* platinum disulfide (0001) (P-3m1) grown on zirconium diselenide (0001) (P-3m1), lattice match 2: ML-r2SCAN+rVV10 (remark: this method failed a lab check) separation work 0.3 J/m²
* lead telluride (100) (Fm-3m) grown on lanthanum gallate (100) (Pnma): ML-r2SCAN+rVV10 (remark: this method failed a lab check) separation work 0.6 J/m²
* Fm-3m Na2O(111) on P63/mmc InP(0001): ML-r2SCAN+rVV10 (remark: this method failed a lab check) separation work 0.7 J/m²
* copper germanium telluride (101) (Imm2) grown on nickel monosilicide (001) (Pnma): ML-r2SCAN+rVV10 (remark: this method failed a lab check) separation work 1.6 J/m²
* Co2FeAl(100) (Fm-3m) grown on lithium sulfide (110) (Fm-3m): ML-r2SCAN+rVV10 (remark: this method failed a lab check) separation work 1.2 J/m²
* hafnium(0001) (P6_3/mmc) grown on gold(III) oxide (110) (Fdd2): ML-r2SCAN+rVV10 (remark: this method failed a lab check) separation work 7.0 J/m²
* tantalum(V) nitride (001) (Cmcm) grown on thallium(10-10) (P6_3/mmc): ML-r2SCAN+rVV10 (remark: this method failed a lab check) separation work 1.0 J/m²
* boron nitride (0001) (P6_3/mmc) grown on La4Ti3O12(0001) (R-3): ML-r2SCAN+rVV10 (remark: this method failed a lab check) separation work 0.4 J/m²
* niobium arsenide (101) (I4_1md) grown on silica(001) (I-42d): ML-r2SCAN+rVV10 (remark: this method failed a lab check) separation work 1.8 J/m²
* magnesium(10-10) (P6_3/mmc) grown on zinc hexafluorostannate (01-12) (R-3): ML-r2SCAN+rVV10 (remark: this method failed a lab check) separation work 2.8 J/m²
* HfSiS(001) (P4/nmm) grown on tantalum diarsenide (20-1) (C2/m): ML-r2SCAN+rVV10 (remark: this method failed a lab check) separation work 0.5 J/m²
* silver metasilicate (001) (P2_12_12_1) grown on hafnium triselenide (001) (P2_1/m): ML-r2SCAN+rVV10 (remark: this method failed a lab check) separation work 0.5 J/m²